Properties predicted by machine learning for real and hypothetical materials.

Task: estimate the ML-r2SCAN+rVV10 result for Pd3BiInS4 [P213, No. 198].
Answer: ΔHf -0.45 eV atom⁻¹

Q: What does ML-r2SCAN with HSE06 band edges give for the Ge (001)–VPd2 interface (remark: this method failed a lab check)?
A: The electron injection barrier is 0.63 eV.

Q: What does ML-r2SCAN+U give for CoBPO4(OH)2 [P3121] (remark: without LO-TO splitting)?
A: The highest Γ-point phonon frequency is 3498 1/cm.

Q: What does ML-hybrid DFT (HSE06) give for Ge2V2O7 (100) [C2/c, No. 15] (from the bulk band edges)?
A: The ionization potential (IP) is 7.03 eV.

Task: estimate the ML-DFT (r2SCAN) result for Mo3GaN5 [Cmcm, No. 63].
Answer: free-carrier plasma frequency 2.04 eV

Task: estimate the ML-DFT (r2SCAN) result for tetragonal Lu2Ge2O7 (001).
Answer: surface energy σ 1.33 J m⁻²

Q: What does ML-r2SCAN+rVV10 give for ReCs6P4 (10-10) [P63mc, No. 186]?
A: The workfunction is 1.67 eV.

Q: What does ML-r2SCAN+rVV10 with HSE06 band edges give for ML ZrS2 in contact with TiSe2 (remark: this method failed a lab check)?
A: The electron injection barrier is 0.48 eV.

Q: What does ML-r2SCAN with HSE06 band edges give for the α-Ga2O3 (0001)–CoSi interface (remark: this method failed a lab check)?
A: The electron injection barrier is 0.53 eV.

Q: What does ML-RPBE give for ErPd3SbSe2 (001) [C2/m, No. 12]?
A: The ΔE_H (RPBE) is 0.31 eV.

Task: estimate the ML-DFT (r2SCAN) result for RhV2C (10-11) [P63/mmc, No. 194].
Answer: surface energy σ 2.58 J m⁻²

Task: estimate the ML-r2SCAN+U result for maxwellite (NaFeAsO4F).
Answer: hole mass 4.0 m₀